Output of a DFT surrogate for known or invented materials

ML-r2SCAN meta-GGA run on amorphous SiO₂/HfO₂ gate stack with 75% Be–25% In oxide dipole layer (remark: a learned potential made the glass; this method failed a lab check; the HfO2 is largely crystalline) finished: V_t shift = 0.057 V
ML-r2SCAN meta-GGA run on amorphous SiO₂/HfO₂ gate stack with 75% Th–25% Ti oxide dipole layer (remark: a learned potential made the glass; this method failed a lab check; the HfO2 is largely crystalline) finished: V_t shift = -0.299 V
ML-r2SCAN meta-GGA run on amorphous SiO₂/HfO₂ gate stack with 50% Al–50% Lu oxide dipole layer (remark: a learned potential made the glass; this method failed a lab check; the HfO2 is largely crystalline) finished: V_t shift = -0.091 V
ML-r2SCAN meta-GGA run on amorphous SiO₂/HfO₂ gate stack with 50% B–50% Ta oxide dipole layer (remark: a learned potential made the glass; this method failed a lab check; the HfO2 is largely crystalline) finished: V_t shift = -0.218 V
ML-r2SCAN meta-GGA run on amorphous SiO₂/HfO₂ gate stack with 75% Na–25% Y oxide dipole layer (remark: a learned potential made the glass; this method failed a lab check; the HfO2 is largely crystalline) finished: V_t shift = -1.359 V
ML-r2SCAN meta-GGA run on amorphous SiO₂/HfO₂ gate stack with 75% V–25% Po oxide dipole layer (remark: a learned potential made the glass; this method failed a lab check; the HfO2 is largely crystalline) finished: V_t shift = -0.601 V
ML-r2SCAN meta-GGA run on amorphous SiO2/HfO2 with an oxide layer of 50% Lu and 50% Yb (remark: a learned potential made the glass; this method failed a lab check; the HfO2 is largely crystalline) finished: V_t shift = -0.262 V
ML-r2SCAN meta-GGA run on a-SiO₂/PaO_x/a-HfO₂ (10.9×10¹⁴ Pa atoms/cm² in the interlayer) (remark: a learned potential made the glass; this method failed a lab check; the HfO2 is largely crystalline) finished: V_t shift = -0.213 V
ML-r2SCAN meta-GGA run on amorphous SiO₂/HfO₂ gate stack with 50% B–50% P oxide dipole layer (remark: a learned potential made the glass; this method failed a lab check; the HfO2 is largely crystalline) finished: V_t shift = -0.355 V
ML-r2SCAN meta-GGA run on amorphous SiO₂/HfO₂ gate stack with 50% Ac–50% Ce oxide dipole layer (remark: a learned potential made the glass; this method failed a lab check; the HfO2 is largely crystalline) finished: V_t shift = -0.540 V
ML-r2SCAN meta-GGA run on a-SiO₂/BO_x/a-HfO₂ (remark: a learned potential made the glass; this method failed a lab check; the HfO2 is largely crystalline) finished: V_t shift = -0.140 V
ML-r2SCAN meta-GGA run on amorphous SiO₂/HfO₂ gate stack with 50% Mg–50% Y oxide dipole layer (remark: a learned potential made the glass; this method failed a lab check; the HfO2 is largely crystalline) finished: V_t shift = -0.371 V
ML-r2SCAN meta-GGA run on SiO₂/HfO₂ (amorphous, oxide dipole layer with Gd/Y = 50/50, Gd + Y dose: 3.6×10¹⁴ atoms/cm²) (remark: a learned potential made the glass; this method failed a lab check; the HfO2 is largely crystalline) finished: V_t shift = -0.425 V
ML-r2SCAN meta-GGA run on amorphous SiO₂/HfO₂ gate stack with 75% Sr–25% Dy oxide dipole layer (remark: a learned potential made the glass; this method failed a lab check; the HfO2 is largely crystalline) finished: V_t shift = -1.004 V
ML-r2SCAN meta-GGA run on a-SiO₂/CuO_x/a-HfO₂ (remark: a learned potential made the glass; this method failed a lab check; the HfO2 is largely crystalline) finished: V_t shift = -0.500 V
ML-r2SCAN meta-GGA run on amorphous SiO2/HfO2 with an oxide layer of 75% Po and 25% Y (remark: a learned potential made the glass; this method failed a lab check; the HfO2 is largely crystalline) finished: V_t shift = -0.780 V
ML-r2SCAN meta-GGA run on amorphous SiO2/HfO2 with an oxide layer of 75% Th and 25% La (remark: a learned potential made the glass; this method failed a lab check; the HfO2 is largely crystalline) finished: V_t shift = -0.457 V
ML-r2SCAN meta-GGA run on amorphous SiO₂/HfO₂ gate stack with 75% Zr–25% Ce oxide dipole layer (remark: a learned potential made the glass; this method failed a lab check; the HfO2 is largely crystalline) finished: V_t shift = -0.294 V
ML-r2SCAN meta-GGA run on amorphous SiO₂/HfO₂ gate stack with 50% Na–50% Fe oxide dipole layer (remark: a learned potential made the glass; this method failed a lab check; the HfO2 is largely crystalline) finished: V_t shift = -1.074 V
ML-r2SCAN meta-GGA run on amorphous SiO₂/HfO₂ gate stack with 75% Th–25% Be oxide dipole layer (remark: a learned potential made the glass; this method failed a lab check; the HfO2 is largely crystalline) finished: V_t shift = -0.318 V
ML-r2SCAN meta-GGA run on amorphous SiO₂/HfO₂ gate stack with 50% Ga–50% Tc oxide dipole layer (remark: a learned potential made the glass; this method failed a lab check; the HfO2 is largely crystalline) finished: V_t shift = -0.064 V
ML-r2SCAN meta-GGA run on amorphous SiO₂/HfO₂ gate stack with 75% Th–25% Ca oxide dipole layer (remark: a learned potential made the glass; this method failed a lab check; the HfO2 is largely crystalline) finished: V_t shift = -0.536 V
ML-r2SCAN meta-GGA run on amorphous SiO₂/HfO₂ gate stack with 75% Ti–25% Lu oxide dipole layer (remark: a learned potential made the glass; this method failed a lab check; the HfO2 is largely crystalline) finished: V_t shift = -0.063 V
ML-r2SCAN meta-GGA run on amorphous SiO₂/HfO₂ gate stack with 75% La–25% Nb oxide dipole layer (remark: a learned potential made the glass; this method failed a lab check; the HfO2 is largely crystalline) finished: V_t shift = -0.504 V